the GaAs/GaP interface (substrate: GaAs(110)) was studied in ML-HSE06+SOC (remark: this method failed a lab check), where its hole barrier from the first layer into the second equals 0.33 eV. the In$_{0.5}$Al$_{0.5}$As/In$_{0.6875}$Al$_{0.3125}$As$_{0.75}$Sb$_{0.25}$ interface (substrate: AlSb(001)) was studied in ML-HSE06+SOC (remark: this method failed a lab check), where its hole barrier from the first layer into the second equals -0.18 eV. the GaAs$_{0.1875}$P$_{0.8125}$/Hg$_{0.125}$Zn$_{0.875}$S$_{0.125}$Se$_{0.875}$ interface (substrate: GaAs(001)) was studied in ML-HSE06+SOC (remark: this method failed a lab check), where its hole barrier from the first layer into the second equals 0.52 eV. the Mg$_{0.3125}$Cd$_{0.125}$Zn$_{0.5625}$O/ZnO interface (substrate: GaN(10−10)) was studied in ML-HSE06+SOC (remark: this method failed a lab check), where its hole barrier from the first layer into the second equals -0.27 eV. Within ML-HSE06+SOC, AlP0.9375Sb0.0625/GaAs0.125P0.875 on AlP(001) (remark: this method failed a lab check) is found to have a hole barrier from the first layer into the second of -0.30 eV. Within ML-HSE06+SOC, In0.125Ga0.875As/InP on GaSb(001) (remark: this method failed a lab check) is found to have a hole barrier from the first layer into the second of 0.53 eV. Within ML-HSE06+SOC, the Hg$_{0.4375}$Cd$_{0.5625}$S/AlAs$_{0.375}$P$_{0.625}$ interface (substrate: In$_{0.375}$Ga$_{0.625}$As(001)) (remark: this method failed a lab check) is found to have a hole barrier from the first layer into the second of -0.50 eV. Within ML-HSE06+SOC, the GaAs$_{0.1875}$Sb$_{0.8125}$/InP$_{0.5625}$Sb$_{0.4375}$ interface (substrate: GaSb(001)) (remark: this method failed a lab check) is found to have a hole barrier from the first layer into the second of 0.32 eV.